Learned estimates of DFT results (not calculations)

## (1 1 3) tetragonal Ti2GeSi2Te surface (P4mm)
ML-r²SCAN+rVV10 results
γ_surf: 1.21 J/m²

## amorphous Ni89Se11
ML-r²SCAN results
remark: a learned potential made the glass
E_form: 0.04 eV per atom